Surrogate-model predictions

Task: estimate the ML-predicted HSE06 hybrid DFT result for the Cl_i–F_i complex in 4H-SiC (remark: shallow levels aren't counted).
Answer: transition level above valence band (0/-2) 2.88 eV

Task: estimate the ML-predicted HSE06 hybrid DFT result for the Sc_B–H_i complex in c-BN (remark: shallow levels aren't counted).
Answer: transition level above valence band (+1/-1) 4.06 eV

Q: What does ML-HSE06 hybrid DFT give for the Ca_Si–N_i complex in α-quartz SiO2 [P3_221]?
A: The binding energy (positive if they attract) (Ca_Si(-2) + N_i(-1) → Ca_Si–N_i(-3)) is -1.29 eV.

Task: estimate the surrogate HSE06 hybrid DFT result for scandium on the gallium site next to vanadium in an interstitial position in wurtzite GaN.
Answer: binding energy (positive if they attract) (Sc_Ga(0) + vanadium_i(+3) → Sc_Ga–vanadium_i(+3)) 0.28 eV